Formula & Symmetry & Case & Theory & Result \\
\hline
CaGe2S5 & Pmmn & carriers: holes & ML-HSE06 with spin-orbit coupling where it matters, averaged at 300 K, over all directions & direction-averaged hole mass from HSE06 1.32 m_e \\
CaReO4Br·2H2O & Cmcm & - & ML-DFT (r2SCAN) & effective mass (holes) 7.7 m_e \\
SrTc₃Mo₃Br₂₃ & P4/n & - & ML-r2SCAN+rVV10 & effective mass (holes) 11.9 m_e \\
Mg₃RuO₄ & I4̄3m & - & ML-DFT (r2SCAN) & effective mass (holes) 4.6 m_e \\
MgV₈O₂₁ & P1̄ & - & ML-DFT (r2SCAN) & effective mass (holes) 5.5 m_e \\
CsTbDyCuB₅O₁₂ & P1̄ & - & ML-DFT (r2SCAN) & effective mass (holes) 18.3 m_e \\
Na₂MnCl₅ & Cmcm & - & ML-r2SCAN+U+rVV10 & effective mass (holes) 3.6 m_e \\
TiCl₃F₂₅ & P1̄ & - & ML-r2SCAN+rVV10 & effective mass (holes) 29.3 m_e \\
MgV₂Ge₄O₁₂ & C2 & - & ML-r2SCAN+U & effective mass (holes) 20.7 m_e \\
Tl₂CeCu₂O₄ & C2/m & - & ML-DFT (r2SCAN) & effective mass (holes) 2.88 m_e \\
K₂MgCdBi₂ & P4̄m2 & - & ML-r2SCAN+rVV10 & effective mass (holes) 0.43 m_e \\
TlSrVO₄ & P2₁2₁2₁ & - & ML-r2SCAN, averaged at 300 K, over all directions & average hole effective mass 2.11 m_e \\
Ba₂Sn₂SeS₂O & P2₁ & - & ML-r2SCAN+rVV10 & effective mass (holes) 0.96 m_e \\
Rb₃Tl₂Br₉ & P3̄m1 & - & ML-r2SCAN+rVV10 & effective mass (holes) 1.28 m_e \\
TlInF₃ & I4/mmm & - & ML-DFT (r2SCAN) & effective mass (holes) 1.78 m_e \\
Ga₂Ge₂SeS & R3m & - & ML-DFT (r2SCAN) & effective mass (holes) 0.313 m_e \\
Na10PbSi2O10 & C2/m & - & ML-DFT (r2SCAN) & effective mass (holes) 11.3 m_e \\
Ba₄O₃S & P2/c & - & ML-r2SCAN+rVV10 & effective mass (holes) 1.21 m_e \\
Cs₃Sr₃Ag₃I₈Br₄ & P2₁/m & - & ML-r2SCAN+rVV10, without spin-orbit coupling, averaged at 300 K & average hole effective mass 2.08 m_e \\
Pb₂CdO₂IBr & Cm & - & ML-r2SCAN+rVV10 & effective mass (holes) 1.18 m_e \\
La₃Ca₂Sb₃O₁₄ & R3̄m & - & ML-r2SCAN+U & effective mass (holes) 2.55 m_e \\
Yb₂(CN₂)₃ & R3̄c & - & ML-DFT (r2SCAN) & effective mass (holes) 2.74 m_e \\
HgMo₂S₇ & P1 & - & ML-r2SCAN+rVV10 & effective mass (holes) 2.01 m_e \\
Li₈MnO₆ & R3̄ & - & ML-r2SCAN+U & effective mass (holes) 3.8 m_e \\
Tl₂PbCaO₄ & I4̄ & - & ML-DFT (r2SCAN) & effective mass (holes) 1.66 m_e \\
Ag₂W₂O₇ & P2₁/c & - & ML-DFT (r2SCAN) & effective mass (holes) 2.89 m_e \\
Zn₈TeSe₂S₅ & P4̄2m & - & ML-DFT (r2SCAN) & effective mass (holes) 0.66 m_e \\
ZrVO₄ & P2₁/c & - & ML-r2SCAN+U & effective mass (holes) 5.0 m_e \\
Gd3MgCo2O12 & P-1 & - & ML-r2SCAN+U & effective mass (holes) 6.1 m_e \\
BeS & Pmmn & - & ML-DFT (r2SCAN) & effective mass (holes) 0.76 m_e \\
Ba₂BiAlSe₅ & Cmc2₁ & - & ML-r2SCAN+rVV10 & effective mass (holes) 1.00 m_e \\
C6H11N2O4P & P-1 & - & ML-r2SCAN+rVV10 & effective mass (holes) 10.0 m_e \\